Machine-learning estimates

ML-r2SCAN meta-GGA run on Al3Cu2La (P6/mmm) finished: resistivity ρ at 300 K = 15.6 μΩ-cm